Predictions of a model fitted to DFT (not simulated directly).

With ML-r2SCAN with hybrid band edges, we obtain for the a-Lu₀.₆Y₀.₄O₁.₂₉P₀.₁₄–4H-SiC interface (remark: a learned potential made the glass; this method failed a lab check) an electron barrier of 0.11 eV.

With ML-r2SCAN with hybrid band edges, we obtain for amorphous Hf0.9B0.1O1.67N0.19 on GaN (remark: a learned potential made the glass; this method failed a lab check) an electron barrier of 1.74 eV.

Calculations on amorphous ErAlO3 on AlGaAs2 with ML-r2SCAN with hybrid band edges (remark: a learned potential made the glass; this method failed a lab check; 4f levels left out) yield an electron barrier of 1.40 eV.

Calculations on amorphous Ga0.5Ta0.5O1.45Ti0.36 on GaN with ML-r2SCAN with hybrid band edges (remark: a learned potential made the glass; this method failed a lab check) yield an electron barrier of 0.92 eV.

With ML-r2SCAN with hybrid band edges, we obtain for the a-Hf₀.₈Ge₀.₂O₁.₇₁N₀.₁₉–Si interface (remark: a learned potential made the glass; this method failed a lab check) an electron barrier of 1.32 eV.

With ML-r2SCAN with hybrid band edges, we obtain for the a-P₀.₆Y₀.₄O₂.₁–4H-SiC interface (remark: a learned potential made the glass; this method failed a lab check) an electron barrier of 3.12 eV.

Calculations on the a-Nb₀.₉Zr₀.₁O₂.₄₅–GaN interface with ML-r2SCAN with hybrid band edges (remark: a learned potential made the glass; this method failed a lab check) yield an electron barrier of 0.80 eV.

Calculations on the a-Si₀.₈Hf₀.₂O₂–InP interface with ML-r2SCAN with hybrid band edges (remark: a learned potential made the glass; this method failed a lab check) yield an electron barrier of 4.19 eV.

Calculations on the a-Nb₂Zr₂O₉–InGaSb₂ interface with ML-r2SCAN with hybrid band edges (remark: a learned potential made the glass; this method failed a lab check) yield an electron barrier of 1.72 eV.

Calculations on the a-Ti₀.₆Ca₀.₄O₁.₁₆N₀.₂₉–4H-SiC interface with ML-r2SCAN with hybrid band edges (remark: a learned potential made the glass; this method failed a lab check) yield an electron barrier of -0.43 eV.

Calculations on amorphous Zr0.9Sn0.1O2 on 4H-SiC with ML-r2SCAN with hybrid band edges (remark: a learned potential made the glass; this method failed a lab check) yield an electron barrier of 0.15 eV.

With ML-r2SCAN with hybrid band edges, we obtain for the a-Zr₀.₇Sc₀.₃O₁.₈₅–Si interface (remark: a learned potential made the glass; this method failed a lab check) an electron barrier of 1.22 eV.

With ML-r2SCAN with hybrid band edges, we obtain for amorphous Ti0.8Nd0.2O1.63N0.18 on GaN (remark: a learned potential made the glass; this method failed a lab check; 4f levels left out) an electron barrier of 0.60 eV.

Calculations on amorphous Sc0.7Hf0.3O1.65 on GaN with ML-r2SCAN with hybrid band edges (remark: a learned potential made the glass; this method failed a lab check) yield an electron barrier of 1.76 eV.

With ML-r2SCAN with hybrid band edges, we obtain for the a-Ca₀.₉Al₀.₁O₁.₀₅–Ge₇Sn interface (remark: a learned potential made the glass; this method failed a lab check) an electron barrier of 2.67 eV.

With ML-r2SCAN with hybrid band edges, we obtain for amorphous BiGaO3 on InGaAs2 (remark: a learned potential made the glass; this method failed a lab check) an electron barrier of 1.42 eV.

Calculations on the a-Hf₀.₆Ti₀.₄O₁.₇₁N₀.₁₉–4H-SiC interface with ML-r2SCAN with hybrid band edges (remark: a learned potential made the glass; this method failed a lab check) yield an electron barrier of -0.13 eV.

With ML-r2SCAN with hybrid band edges, we obtain for the a-Al₀.₇Zr₀.₃O₀.₃₇N₀.₈₆–SiGe interface (remark: a learned potential made the glass; this method failed a lab check) an electron barrier of 1.05 eV.

With ML-r2SCAN with hybrid band edges, we obtain for the a-Sm₀.₉Zr₀.₁O₁.₅₅–4H-SiC interface (remark: a learned potential made the glass; this method failed a lab check; 4f levels left out) an electron barrier of -0.24 eV.

With ML-r2SCAN with hybrid band edges, we obtain for the a-La₂Sn₂O₇–1L-WSe₂ interface (remark: a learned potential made the glass; this method failed a lab check) an electron barrier of 0.62 eV.

With ML-r2SCAN with hybrid band edges, we obtain for amorphous GaScO3 on GaN (remark: a learned potential made the glass; this method failed a lab check) an electron barrier of 1.18 eV.

With ML-r2SCAN with hybrid band edges, we obtain for the a-V₀.₉Si₀.₁O₂.₄₅–1L-MoS₂ interface (remark: a learned potential made the glass; this method failed a lab check) an electron barrier of 0.13 eV.

Calculations on the a-Nb₀.₆Zr₀.₄O₂.₃–Ge interface with ML-r2SCAN with hybrid band edges (remark: a learned potential made the glass; this method failed a lab check) yield an electron barrier of 1.35 eV.

With ML-r2SCAN with hybrid band edges, we obtain for the a-Ge₀.₇Nb₀.₃O₁.₈₄N₀.₂–4H-SiC interface (remark: a learned potential made the glass; this method failed a lab check) an electron barrier of 0.23 eV.

With ML-r2SCAN with hybrid band edges, we obtain for the a-HfZnO₃–AlGaAs₂ interface (remark: a learned potential made the glass; this method failed a lab check) an electron barrier of 0.39 eV.

With ML-r2SCAN with hybrid band edges, we obtain for amorphous B1O0.91N0.39 on 4H-SiC (remark: a learned potential made the glass; this method failed a lab check) an electron barrier of 3.44 eV.

Calculations on the a-Al₀.₆Hf₀.₄O₁.₂₄N₀.₃₁–InAlAs₂ interface with ML-r2SCAN with hybrid band edges (remark: a learned potential made the glass; this method failed a lab check) yield an electron barrier of 1.68 eV.

Calculations on the a-Ti₀.₆Zn₀.₄O₁.₆–4H-SiC interface with ML-r2SCAN with hybrid band edges (remark: a learned potential made the glass; this method failed a lab check) yield an electron barrier of -0.18 eV.

With ML-r2SCAN with hybrid band edges, we obtain for the a-Hf₀.₈Ba₀.₂O₁.₃₁N₀.₃₃–Ge interface (remark: a learned potential made the glass; this method failed a lab check) an electron barrier of 2.33 eV.

Calculations on the a-Hf₂Tb₂O₇–GaN interface with ML-r2SCAN with hybrid band edges (remark: a learned potential made the glass; this method failed a lab check; 4f levels left out) yield an electron barrier of 1.68 eV.

Calculations on amorphous Lu0.6P0.4O1.9 on GaN with ML-r2SCAN with hybrid band edges (remark: a learned potential made the glass; this method failed a lab check) yield an electron barrier of 3.14 eV.

With ML-r2SCAN with hybrid band edges, we obtain for the a-La₀.₇Ga₀.₃O₁.₅–1L-MoTe₂ interface (remark: a learned potential made the glass; this method failed a lab check) an electron barrier of 2.72 eV.